1. LaGaO3(110) on InP(111)B, lattice match 2: ML-r2SCAN+rVV10 interfacial dipole -0.75 eV
2. NaI(100) on SrSe(100): ML-r2SCAN+rVV10 interfacial dipole 0.23 eV
3. Fm-3m BaF2(111) on P-3m1 SrMg2As2(10-11), fit 3: ML-r2SCAN+rVV10 interfacial dipole -0.95 eV
4. I-42m Cu2WS4(001) on R-3m Ba2NF(10-14): ML-r2SCAN+rVV10 interfacial dipole 2.13 eV